Crystal & Functional & Remark & Young's modulus of elasticity [GPa] \\
\hline
amorphous ZnO-P2O5-SiO2-In2O3 (molar ratio 44.7:21.7:23.7:9.9) & ML-r2SCAN+rVV10 & a learned potential made the glass & 68 \\
amorphous TiO2-Nb2O5-SiO2 (molar ratio 57.1:19:23.8) & ML-r2SCAN+rVV10 & a learned potential made the glass & 86 \\
amorphous Si0.88Al0.12O1.01N0.62 & ML-r2SCAN+rVV10 & a learned potential made the glass & 141 \\
amorphous Al43Se40Si17 & ML-r2SCAN+rVV10 & a learned potential made the glass & 56 \\
amorphous C72Si28 (2.376 g/cc) & ML-r2SCAN+rVV10 & a learned potential made the glass & 200 \\
amorphous Hf0.62Zr0.25Si0.13O1.77N0.15 & ML-r2SCAN+rVV10 & a learned potential made the glass & 139 \\
amorphous Ba53Ti40Ta7 oxide & ML-r2SCAN+rVV10 & a learned potential made the glass & 55 \\
amorphous Al48Si40Fe12 oxide & ML-r2SCAN+rVV10 & a learned potential made the glass & 97 \\